## Fdd2 Sr3As4 (110)/C2/c SrSiO3 (10-1) interface
ML-r2SCAN+rVV10 with HSE06 band edges results
E_v(Sr3As4) - E_v(SrSiO3): 4.2 eV

## Fd-3m ZnRh2O4 (100)/Fm-3m MgO (100) interface
ML-r2SCAN+rVV10 with HSE06 band edges results
E_v(ZnRh2O4) - E_v(MgO): 0.3 eV

## F-43m GaP (110)/Fm-3m KI (100) interface
ML-r2SCAN+rVV10 with HSE06 band edges results
E_v(GaP) - E_v(KI): 1.0 eV

## Fm-3m RbI (110)/Cmc2_1 Al4CO4 (110) interface
ML-r2SCAN+rVV10 with HSE06 band edges results
E_v(RbI) - E_v(Al4CO4): 0.2 eV

## Pnma SrHfO3 (010)/Cmce KO (010) interface, lattice match 3
ML-r2SCAN+rVV10 with HSE06 band edges results
E_v(SrHfO3) - E_v(KO): -0.6 eV

## P6_3/mmc BN (0001)/P4/ncc Sr3SiO5 (110) interface
ML-r2SCAN+rVV10 with HSE06 band edges results
E_v(BN) - E_v(Sr3SiO5): -1.6 eV

## I-42m Cu2CdSnS4 (001)/R-3m RbNdSe2 (10-11) interface
ML-r2SCAN+rVV10 with HSE06 band edges results
remark: 4f levels left out
E_v(Cu2CdSnS4) - E_v(RbNdSe2): 0.4 eV

## Fm-3m KCl (100)/Pn-3m SiC2N4 (100) interface
ML-r2SCAN+rVV10 with HSE06 band edges results
E_v(KCl) - E_v(SiC2N4): -0.8 eV

## C2/m As2Te3 (100)/P-3m1 CaZn2As2 (0001) interface
ML-r2SCAN+rVV10 with HSE06 band edges results
E_v(As2Te3) - E_v(CaZn2As2): -0.7 eV

## P21/c Ba2TiO4(10-1) on Pm-3m BaSnO3(100)
ML-r2SCAN+rVV10 with HSE06 band edges results
E_v(Ba2TiO4) - E_v(BaSnO3): 0.2 eV

## P-4m2 AlGaAs2(112) [zincblende (110)] on Cmcm Al2TiO5(010)
ML-r2SCAN+rVV10 with HSE06 band edges results
E_v(AlGaAs2) - E_v(Al2TiO5): 3.5 eV

## Fm-3m MgO (100)/P2/c GdTaO4 (11-1) interface
ML-r2SCAN+rVV10 with HSE06 band edges results
remark: 4f levels left out
E_v(MgO) - E_v(GdTaO4): 0.7 eV